Calculated results with some random noise added

| crystal | case | functional | binding energy of the neutral pair [eV] |
|---|---|---|---|
| m-HfO2 | first-neighbour pair formed by Ti substituting for Hf and Sn at a site normally held by Hf | approximate HSE06 | -0.5 |